Estimated by a model fitted to DFT

monoclinic HfO₂, Naᵢ-As(Hf) complex / ML-HSE06 (remark: shallow levels aren't counted) / (2-/0) level relative to the valence band maximum: 4.45 eV
c-Si, Coᵢ-Y(Si) complex / ML-HSE06 (remark: shallow levels aren't counted) / (0/+) level relative to the valence band maximum: 0.29 eV
alpha-Al2O3 (R-3c), Ge on Al's site next to K on Al's site / ML-predicted HSE06 (remark: shallow levels aren't counted) / (0/+) level relative to the valence band maximum: 1.33 eV
wurtzite AlN (P63mc), In on Al's site next to O on N's site / ML-predicted HSE06 (remark: shallow levels aren't counted) / (-/+) level relative to the valence band maximum: 4.61 eV
monoclinic Ga₂O₃, Gaᵢ-Sn(Ga) complex / surrogate HSE06 (remark: shallow levels aren't counted) / (0/2+) level relative to the valence band maximum: 4.18 eV
HfZrO4 (Pc), K on Hf's site next to S on O's site, an ordered alloy / ML-HSE06 (remark: shallow levels aren't counted) / (-/+) level relative to the valence band maximum: 2.37 eV
InGaZnO₄ (#10), V(In)-Si(In) complex, an ordered alloy / ML-estimated HSE06 (remark: shallow levels aren't counted) / (2-/-) level relative to the valence band maximum: 1.28 eV
4H-SiC (P63mc), Fe on C's site next to interstitial Li / ML-estimated HSE06 (remark: shallow levels aren't counted) / (0/+) level relative to the valence band maximum: 1.51 eV
molybdenite (MoS₂) (#194), Nb(Mo)-Ca(Mo) complex / ML-estimated HSE06 (remark: shallow levels aren't counted) / (2-/-) level relative to the valence band maximum: 0.7 eV